tetragonal Zn3Mg2SeS4 in I-4m2, tetragonal, Cu_Mg center
functional: ML-DFT-HSE06
remark: further charges may be stable
(0/−) charge transition level above the VBM: 1.33 eV

cubic ordered Mg0.25Zn0.75Se in P-43m, cubic, Se_Zn center
functional: ML-DFT-HSE06
remark: further charges may be stable
(0/−) charge transition level above the VBM: 1.98 eV

hexagonal BABF in P-62c, hexagonal, I_Al center
functional: ML-DFT-HSE06
remark: further charges may be stable
(0/−) charge transition level above the VBM: 4.34 eV

orthorhombic Ga5P3Se3 in Pmm2, orthorhombic, Mg_Ga center
functional: ML-r2SCAN with HSE06 band edges
remark: further charges may be stable
(0/−) charge transition level above the VBM: 0.44 eV

monoclinic Mo2Hg2Li7NaO12 in C2, monoclinic, V_O center
functional: ML-r2SCAN with HSE06 band edges
remark: further charges may be stable
(0/−) charge transition level above the VBM: 2.98 eV

rhombohedral InGeAsS in R3m, rhombohedral, In_Ge center
functional: ML-DFT-HSE06
remark: further charges may be stable
(0/−) charge transition level above the VBM: 0.10 eV

orthorhombic SnZnBaS4 in Fdd2, orthorhombic, K_Ba center
functional: ML-r2SCAN+rVV10 with HSE06 band edges
remark: further charges may be stable
(0/−) charge transition level above the VBM: 0.63 eV

Cs4Ca2Ge3Se3S8 in P-1, Sr on Cs's site
functional: ML-DFT-HSE06
remark: further charges may be stable
(0/−) charge transition level above the VBM: 2.21 eV

α-boron suboxide, N_O center
functional: ML-DFT-HSE06
remark: further charges may be stable
(0/−) charge transition level above the VBM: 1.31 eV

CaNi2F6 in P-31m, Gd on Ni's site
functional: ML-DFT-HSE06
remark: further charges may be stable; 4f levels left out
(0/−) charge transition level above the VBM: 5.97 eV

tetragonal Ga2ZnSiAs4 in I-42m, tetragonal, Al_Si center
functional: ML-r2SCAN with HSE06 band edges
remark: further charges may be stable
(0/−) charge transition level above the VBM: 0.01 eV

rhombohedral PdNa2O2 in R-3m, rhombohedral, F_O center
functional: ML-DFT-HSE06
remark: further charges may be stable
(0/−) charge transition level above the VBM: 2.11 eV

LaScSe2S in Pnma, Se on S's site
functional: ML-r2SCAN with HSE06 band edges
remark: further charges may be stable
(0/−) charge transition level above the VBM: 1.94 eV

orthorhombic CuVMgSiSe3S in Pmn2_1, orthorhombic, Sb_Se center
functional: ML-DFT-HSE06
remark: further charges may be stable
(0/−) charge transition level above the VBM: 0.81 eV

rhombohedral HgZrB2O6 in R-3, rhombohedral, Nd_Zr center
functional: ML-DFT-HSE06
remark: further charges may be stable; 4f levels left out
(0/−) charge transition level above the VBM: 0.51 eV

tetragonal InZn2AgTe4 in I-42m, tetragonal, Sn_In center
functional: ML-DFT-HSE06
remark: further charges may be stable
(0/−) charge transition level above the VBM: 1.35 eV